At the ML-r2SCAN level, amorphous Ni63Hf21Zr16 (remark: a learned potential made the glass) shows a density of 10.18 g/cm³.

According to ML-r2SCAN, MgZrCu amorphous alloy (atomic ratio Mg:Zr:Cu = 46:35:19) (remark: a learned potential made the glass) has a density of 4.39 g/cm³.

At the ML-r2SCAN+rVV10 level, a-Sn11.5Zn11.5Si9W3.9O64.2 (remark: a learned potential made the glass) shows a density of 5.27 g/cm³.

According to ML-r2SCAN+rVV10, a-In24.1Zn10.6Sn6.1O59.1 (remark: a learned potential made the glass) has a density of 6.61 g/cm³.